Surrogate-model predictions

When the Ag_Ga-Hf_Ga pair in β-Ga2O3 is calculated with surrogate HSE06 (remark: shallow levels aren't counted), the (0/-1) level measured from the valence band maximum is 1.54 eV.

When a single Co interstitial in the first coordination shell of an interstitial N atom in crystalline InGaZnO4, with Ga and Zn ordered in rows is calculated with ML-predicted HSE06 (remark: shallow levels aren't counted), the ε(+4/+3) referenced to the valence band edge is 0.2 eV.

When P substituting for C beside Cu at a C site in C in Fd-3m is calculated with ML-predicted HSE06 (remark: shallow levels aren't counted), the transition level above valence band (-1/-2) is 4.18 eV.

When Li in an interstitial position complexed with substitutional vanadium in Si is calculated with ML-predicted HSE06 (remark: shallow levels aren't counted), the (2+/+) CTL above the VBM is 0.16 eV.

We ran estimated HSE06 on a complex of indium in place of one hafnium atom and an extra, interstitial nickel atom in baddeleyite-type HfO2 (remark: shallow levels aren't counted) and found that its transition level above valence band (+2/+1) is 1.36 eV.

We ran surrogate HSE06 on the Al_N-S_N complex in wurtzite AlN (remark: shallow levels aren't counted) and found that its ε(+5/+3) − E_V is 1.39 eV.

We ran surrogate HSE06 on a single H interstitial and one Mn atom in an interstitial position side by side in wurtzite GaN (remark: shallow levels aren't counted) and found that its transition level for +3/+2 relative to the VBM is 0.76 eV.

We ran ML-estimated HSE06 on Sr on the Si sublattice next to one As atom in place of a host O atom in Si2N2O in Cmc21 (remark: shallow levels aren't counted) and found that its thermodynamic -1/-2 level above the valence band is 3.79 eV.

We ran ML-estimated HSE06 on F on C's site next to interstitial Co in 4H-SiC (remark: shallow levels aren't counted) and found that its transition level above valence band (0/-1) is 3.02 eV.

We ran ML-predicted HSE06 on Mo substituting for Y adjacent to a single C atom replacing O in C-type Y2O3 (remark: shallow levels aren't counted) and found that its -1/-2 charge-state transition energy above the VBM is 5.02 eV.

When arsenic at an oxygen site next to phosphorus substituting for silicon in quartz (SiO2) in P3221 is calculated with ML-estimated HSE06 (remark: shallow levels aren't counted), the thermodynamic 0/-2 level above the valence band is 6.81 eV.

We ran surrogate HSE06 on B on Be's site next to interstitial Cu in wurtzite BeO (remark: shallow levels aren't counted) and found that its transition level above valence band (+3/+2) is 2.1 eV.

We ran ML-HSE06 on N on the S sublattice next to substitutional Zn on the Mo site in bulk 2H-MoS2 (remark: shallow levels aren't counted) and found that its transition level above valence band (-1/-2) is 0.81 eV.

We ran estimated HSE06 on Hf on La's site next to Zr on La's site in rhombohedral LaAlO3 in R-3c (remark: shallow levels aren't counted) and found that its +2/+1 ionization level above the VBM is 4.69 eV.

When F on P's site next to interstitial Mn in zinc-blende GaP in F-43m is calculated with ML-estimated HSE06 (remark: shallow levels aren't counted), the (+3/+2) level measured from the valence band maximum is 0.22 eV.

We ran surrogate HSE06 on Ca in place of one Si atom next to interstitial O in β-Si3N4 (remark: shallow levels aren't counted) and found that its position of the -1/-2 level above the VBM is 2 eV.

We ran ML-estimated HSE06 on the F_S substitutional defect paired with O occupying one S site at nearest-neighbour distance in tungstenite (WS2) in P63/mmc (remark: shallow levels aren't counted) and found that its transition level above valence band (+1/0) is 0.68 eV.

We ran ML-HSE06 on the Ga_O substitutional defect adjacent to a single Cr interstitial in HfZrO4 in Pc (an ordered alloy) (remark: shallow levels aren't counted) and found that its transition level above valence band (+8/+7) is 1.4 eV.

We ran estimated HSE06 on a complex of an extra, interstitial Cl atom and a H interstitial in monoclinic ZrO2 in P21/c (remark: shallow levels aren't counted) and found that its (0/-2) level measured from the valence band maximum is 4.33 eV.

When the 1NN complex of substitutional S on the O site with one Fe atom in place of a host Al atom in theta-Al2O3 is calculated with surrogate HSE06 (remark: shallow levels aren't counted), the transition level above valence band (+3/+2) is 0.49 eV.

When the nearest-neighbour configuration of Re occupying one W site and I on the Se sublattice in 2H-WSe2 in P63/mmc is calculated with ML-predicted HSE06 (remark: shallow levels aren't counted), the transition level above valence band (+2/+1) is 0.53 eV.

When Ti at a site normally held by B and interstitial B side by side in BN in F-43m is calculated with ML-predicted HSE06 (remark: shallow levels aren't counted), the thermodynamic 0/-1 level above the valence band is 4.49 eV.

When the first-neighbour pair formed by the C_O substitutional defect and an interstitial Cu atom in bixbyite In2O3 in Ia-3 is calculated with ML-estimated HSE06 (remark: shallow levels aren't counted), the E(+1/0) − E_VBM is 2.45 eV.

When a P_O substitution paired with an extra, interstitial hydrogen atom in wurtzite ZnO is calculated with surrogate HSE06 (remark: shallow levels aren't counted), the transition level above valence band (+1/0) is 0.74 eV.

When Al on Ga's site next to Ga on As's site in zinc-blende GaAs is calculated with ML-predicted HSE06 (remark: shallow levels aren't counted), the +1/0 level, VBM-referenced is 0.15 eV.

When the 1NN complex of the I-on-Te substitution with W occupying one Zn site in zinc-blende ZnTe is calculated with estimated HSE06 (remark: shallow levels aren't counted), the 0/-1 level, VBM-referenced is 2.22 eV.

When F on O's site next to Ni on Ti's site in rutile TiO2 is calculated with ML-predicted HSE06 (remark: shallow levels aren't counted), the -1/-2 ionization level above the VBM is 3.19 eV.

When the nearest-neighbour pair of Cd substituting for Si and an empty O lattice site in zircon-type HfSiO4 is calculated with surrogate HSE06 (remark: shallow levels aren't counted), the +2/+1 level, VBM-referenced is 0.66 eV.

When magnesium in place of one zinc atom paired with a sulfur interstitial in zinc-blende ZnS is calculated with ML-estimated HSE06 (remark: shallow levels aren't counted), the ε(+2/+1) referenced to the valence band edge is 0.26 eV.

We ran surrogate HSE06 on Be occupying one Cu site immediately neighbouring substitutional Cl on the O site in cuprite Cu2O (remark: shallow levels aren't counted) and found that its transition level above valence band (+1/0) is 0.46 eV.

When a C_i interstitial beside a Ti_Ge substitution in diamond-cubic Ge in Fd-3m is calculated with ML-predicted HSE06 (remark: shallow levels aren't counted), the (+1/0) level measured from the valence band maximum is 0.14 eV.